compound, functional, remark, electron barrier [eV]
a-Zr0.9Hf0.1O2/MoS2 monolayer gate stack, ML-r²SCAN with hybrid band edges, a learned potential made the glass; this method failed a lab check, 1.87